Estimates, from a fitted model

# ML-estimated band gap [eV]
EuLi2GeSe4 is 2.21
Sm2N3CF is 3.49
NaSbS2F8 is 4.40
BiAl0.972Ni0.028O3 is 3.44
H9SbRhC3Cl3 is 2.93
CuLa2RbTe4 is 1.33
Rb0.96Na0.04AsSe2 is 1.81
Cc K3Ta2SbSe11 is 1.55
YSr2SbO6 is 4.14
P63mc InBi0.01P0.99 is 1.30
P63mc ZnCGaN3 is 3.72
Cd12Si17B8O58 is 5.35
Tl2GeAs2S6 is 1.98
Co7SiS5I is 0.75
Sm2.46Y0.54NbO7 is 3.85
Y0.1In0.9PO4 is 4.99
AgSm4YbS8 is 1.77
Cd2PH12C4Cl5 is 4.55
H6Se0.48O5.52 is 5.37
P2_1/c BaAsO3 is 4.45
AgV0.1As0.9O3 is 2.56
CsYb0.95Tm0.05ZnS3 is 2.66
Ga2Rb3P3 is 1.58
TmTbSe3 is 1.52
MgTl2Co2Se4S is 0.88
Y0.13Hf0.87O1.9 is 5.58
Sr5Na6Ge2O12 is 4.31
NiY2SrO5 is 2.47
Sn4P4Ru is 0.81
NbRhBa2O6 is 1.95
GaRbS3 is 2.81
CsSn0.2Ge0.8TaS5 is 1.90